Output of a DFT surrogate for real and hypothetical materials

ML-r2SCAN+rVV10 with HSE06 band edges run on Im-3m Ta(110) on P63/m Si3N4(10-10) (remark: this method failed a lab check) finished: n-SBH = 3.16 eV
ML-r²SCAN run on Rh2Pt (space group Immm) finished: ΔHf = -0.01 eV/atom
ML-r2SCAN+rVV10 with HSE06 band edges run on film of cubic AuZn (111) on cubic CaO (100), lattice match 2 (remark: this method failed a lab check) finished: n-SBH = 2.36 eV
ML-r²SCAN run on Sc2SnGe (space group C2/m) finished: rigidity modulus = 43.9 GPa
ML-r²SCAN run on YNi on GaN(0001) finished: specific interfacial energy = 0.15 J/m^2
an ML model of a dielectric-dependent hybrid with spin–orbit coupling run on β-Ga0.5Al1.5O3/β-AlGaO3 on β-Al0.5Ga1.5O3(010) (remark: this method failed a lab check) finished: valence band discontinuity ΔEv (positive if higher in β-Al1.5Ga0.5O3) = -0.13 eV
ML-r2SCAN with HSE06 band edges run on Cu2InBSe4 (space group I-4), V on In's site (remark: further charges may be stable) finished: acceptor ionization energy (0/−) = 1.36 eV
an ML model of a dielectric-dependent hybrid with spin–orbit coupling run on PbTiO3/CaHf0.5Sn0.5O3 on KTa0.75Nb0.25O3(001) (remark: this method failed a lab check) finished: conduction band discontinuity ΔEc (positive if higher in CaHf0.5Sn0.5O3) = 2.64 eV
ML-r2SCAN+rVV10 run on cubic ScPt3 (100)/tetragonal MgSiAs2 (001), lattice match 2 (remark: this method failed a lab check) finished: work of interfacial separation = 3.24 J/m^2
ML-r2SCAN+rVV10 run on NbAgSn4Bi4 (space group Pm-3m) finished: bare plasma frequency ωpl = 4.59 eV
ML-HSE06 with spin–orbit coupling run on In0.5Al0.3125Ga0.1875As/Al0.0625Ga0.9375As0.75Sb0.25 on GaAs(110) (remark: this method failed a lab check) finished: conduction band discontinuity ΔEc (positive if higher in Al0.0625Ga0.9375As0.75Sb0.25) = 0.18 eV
ML-r2SCAN with HSE06 band edges run on Gd/diamond (001) Schottky junction (remark: this method failed a lab check; 4f levels left out) finished: n-SBH = 4.28 eV
ML-r2SCAN+rVV10 run on hexagonal Mg (10-11)/tetragonal AlInP2 (100) [zincblende (110)] (remark: this method failed a lab check) finished: work of interfacial separation = 1.25 J/m^2
ML-r2SCAN+rVV10 run on Rb6Ce3Al2Br5Cl2 (space group P-4m2) finished: bare plasma frequency ωpl = 1.12 eV
ML-r²SCAN run on Sc4ZrCu5 (space group P4/mmm) finished: estimated Eg = 0.00 eV
ML-r²SCAN run on Zr12CdPdCl24 (space group I-4m2) finished: bulk modulus = 33.2 GPa